Estimates, from a fitted model

For each compound: ML-estimated Debye θ [K]; ML-estimated formation enthalpy [eV/atom]; ML-estimated highest zone-center phonon frequency [cm⁻¹]; ML-estimated thermal conductivity λ [W/(m K)]; ML-estimated shear modulus [gigapascals]
cubic Mn2InRu (F-43m, cubic), 310, -0.13, 224, 12.2, 59
SrCo5P5, 480, -0.66, 439, 12.8, 87
ZrIrP, 380, -1.28, 373, 7.1, 111
SiAlMo, 590, -0.44, 449, 13.5, 123
Sr2CuTe0.57W0.43O6, 400, -2.31, 812, 2.16, 57
HfPrI, 170, -0.88, 172, 4.07, 22.1
BaScAgTe3, 190, -1.31, 195, 0.81, 21.2
BaTaTi, 150, 0.13, 243, 5.1, 16.0
B2Pd, 490, -0.13, 810, 44.8, 84
Ru2Pb4O, 160, -0.24, 345, 1.57, 31.8
CrHg2, 160, 0.07, 172, 12.5, 22.7
AuRb2Se2, 140, -0.92, 230, 0.80, 8.6
Ba4Mn5Sb8, 220, -0.69, 198, 1.99, 26.7
Sc6I7Al16, 300, -0.66, 376, 9.5, 30.3
Lu3Sb4Pt7, 200, -0.93, 186, 10.9, 39.5
MgCrFeAs2, 300, -0.40, 328, 3.29, 41.6
CoSiPRu, 470, -0.58, 486, 5.8, 106
Ge4As2O, 260, -0.35, 538, 2.42, 25.2
cubic SnGa2Rh (Fm-3m, cubic), 280, -0.45, 237, 18.5, 44.7
Sr3Al2Si3S12, 330, -1.53, 590, 1.49, 24.9
BaErCu5S6, 280, -1.01, 358, 0.90, 32.4
ScInAu1.92V0.08, 190, -0.63, 191, 18.8, 29.9
MgPt2Sb, 200, -0.65, 245, 27.5, 39.8
TiTa2Mo, 290, -0.11, 260, 30.9, 63